Estimates, from a fitted model

For each compound: ML-estimated elastic constant C44 [GPa]; ML-estimated melting point [K]; ML-estimated bulk modulus [gigapascals]; ML-estimated formation enthalpy [eV/atom]
As0.97Ni0.03 | 31.3 790 47.3 -0.02
Zn0.74Mn0.18Sr0.016Mg0.064Ga2O4 | 89 1800 191 -2.21
CeMnNiC | 55 1500 118 -0.42